Neural-network predictions for real and hypothetical materials (not calculations).

| formula | symmetry | functional | predicted band gap [eV] |
|---|---|---|---|
| SrMgSi2O6 | C2/c | ML-HSE | 6.75 |
| Ni5Al2O8 | C2/m | ML-HSE | 4.58 |
| Na3CaY3Te7 | R3m | ML-HSE | 1.72 |
| Li(H2S)(SH) | P-1 | ML-HSE | 5.02 |